Approximate values from a learned model for materials that may not exist (not first-principles results):

compound	symmetry	system	theory	remark	result
C5H9ErN2O8	C2221	temperature: 300	ML-r²SCAN	-	isotropic average of the lattice thermal conductivity tensor at 300 K without isotopic disorder (phonon Boltzmann equation, r2SCAN meta-GGA) 1.21 W m-1 K-1
amorphous Si₀.₉₆La₀.₀₄OxNy (N/(N+O) = 0.3)	-	-	ML-r2SCAN+rVV10	a learned potential made the glass	formation energy per atom -2.33 eV/atom